Estimates for ideal, clean interfaces

Cu3Sn(001) on Li(100) by ML-r2SCAN+rVV10 => work of interfacial separation 1.81 J/m2
Ru(0001) deposited on Li2O(111) by ML-r2SCAN+rVV10 (remark: this method failed a lab check: a work of adhesion's change between two substrates) => work of separation (WoS) 0.76 J/m2
TaSi2(10-11) on BeF2(10-10) by ML-r2SCAN+rVV10 (remark: this method failed a lab check: work of separation) => work of interfacial separation 0.68 J/m2
P6222 NbSi2(0001) on Fm-3m Au(100) by ML-r2SCAN+rVV10 => work of interfacial separation 2.88 J/m2
NbGa3(112) on Fe2B(001) by ML-r2SCAN+rVV10 => work of interfacial separation 4.07 J/m2
P-4m2 Si3Ge(110) [diamond structure (100)] on R-3m Ba3As2O8(01-12) by ML-r2SCAN+rVV10 => work of interfacial separation 1.32 J/m2
K(111) on Ir(111) by ML-r2SCAN+rVV10 => work of interfacial separation 1.63 J/m2
Rh(110) on GaBO3(10-11) by ML-r2SCAN+rVV10 (remark: this method failed a lab check: work of separation) => work of interfacial separation 1.21 J/m2
Cu(111) on Ga4GeO8(20-1) by ML-r2SCAN+rVV10 (remark: this method failed a lab check: work of separation) => work of interfacial separation 0.71 J/m2
NbP(001) on Ni5Ge3(110) by ML-r2SCAN+rVV10 => work of interfacial separation 4.03 J/m2
V8N(100) on PtGe2(101) by ML-r2SCAN+rVV10 => work of interfacial separation 4.02 J/m2
Hf5Si3(10-10) on LaPt2(110) by ML-r2SCAN+rVV10 => work of interfacial separation 4.29 J/m2
P43212 Cu2S(101) on Pnma LaInO3(001) by ML-r2SCAN+rVV10 => work of interfacial separation 0.96 J/m2
NbGa3(112) on GdNbO4(010) by ML-r2SCAN+rVV10 (remark: this method failed a lab check: work of separation) => work of interfacial separation 1.24 J/m2
NiB(111) on HoMg(100) by ML-r2SCAN+rVV10 => work of interfacial separation 3.36 J/m2
MgPd(110) on Sr3V2O8(01-12) by ML-r2SCAN+rVV10 (remark: this method failed a lab check: work of separation) => work of interfacial separation 0.89 J/m2